Provenance: each value below was estimated by a machine-learned model emulating the named method, and none was calculated or measured. Some random noise has been added.

ML-estimated HSE06 | a single Nb interstitial attached to the dopant-decorated vacancy Be4V in Ge | interstitial trapping energy (energy before capture minus energy after, neutral charge states throughout) | about 2.2 eV
According to ML-estimated r2SCAN, the segregation energy (best interface site versus semiconductor bulk, negative values favour pile-up) for P on the Si sublattice placed at the YGe-on-Si(111) interface (remark: an idealized interface) equals about -1.2 eV.
Q: What is the ML-estimated HSE06 pair binding energy (energy of the isolated neutral defects minus that of the neutral pair) for a complex of Na substituting for Si and the Se_Ge substitutional defect at nearest-neighbour separation in SiGe? A: 2.95 eV.
Method: ML-estimated r2SCAN; property: relaxed separation work (lower of the values for leaving the impurity on the film or on the substrate); structure: the Au(111)-on-OsO2(110) (rutile structure) interface carrying S at an areal density of 12.8 nm^-2 (remark: not checked against measurements); value: about 0.6 J/m².
ML-estimated r2SCAN+rVV10 predicts the work of separation (relaxed, with the impurity staying on whichever surface gives the lower energy) for Ag(001)/TiC(001) (rock salt structure) with 10.7 atoms/nm² of Cr between film and substrate (remark: this method has passed no lab check, and failed one on pairs that react) to be 2.64 J/m2.
We report the ML-estimated r2SCAN dopant segregation energy (best interface site relative to the semiconductor interior, negative if the interface is preferred) for a single Al atom replacing Si at the interface of Mo on SiGe(110) (remark: an idealized interface) as -0.7 eV.
The segregation energy (minimum dopant energy over interface sites minus its energy within the semiconductor) that ML-estimated r2SCAN assigns to a single Na interstitial sitting between the amorphous Ga2O3 film and the Si3Ge(001) surface (remark: an idealized interface; a learned potential made the glass) is about -3.8 eV.
Based on ML-estimated r2SCAN, the work of separation after relaxation for an overlayer of Nb(110) on ζ-Fe2N-type Mo2C(111) with 6.1 Cl atoms per square nanometre at the buried interface (remark: not checked against measurements) is estimated at 0.8 J/m².
ML-estimated r2SCAN work of separation for the interface between La(111) and B-ended ZrB2(0001) (aluminium diboride structure) containing 3.8e14 S atoms per square centimetre (remark: not checked against measurements): about 3.8 J/m2.
In ML-estimated HSE06, the complex binding energy (sum of the two neutral formation energies minus that of the neutral pair) associated with an extra S atom between lattice sites next to one Na atom in place of a host Si atom in SiGe, ordered as zinc blende (the real alloy is random) is 2.5 eV.
Note on a pair of adjacent defects in CeO2 comprising Sb occupying one O site and an extra Zn atom between lattice sites (remark: all defects neutral): pair binding energy with ML-estimated HSE06 is 1.52 eV.
The value we adopt for the ML-estimated r2SCAN+rVV10 separation energy per unit area (after relaxation, impurity kept on the side that minimizes the energy) of an interface holding a sheet density of 1.3e15 B atoms per cm² between Al(001) and SrVO3(110) (cubic perovskite structure) (remark: this method has passed no lab check, and failed one on pairs that react) is 1.4 J/m2.
Checked the ML-estimated HSE06 sequential binding energy (energy with which the preformed neutral cluster holds one further neutral interstitial) for the defect in germanium made by adding the N_i defect to the N3V cluster and got 2.0 eV.
For the pair binding energy (neutral charge states, negative if unbound) for the 1NN complex of interstitial Cr with an interstitial S atom in Ge (Fd-3m), the ML-estimated HSE06 value is 1.4 eV.
Evaluating the overall binding energy for a vacancy decorated with two In and one Mg on adjacent substitutional sites in Si (remark: all defects neutral) with ML-estimated HSE06 gives 4.9 eV.
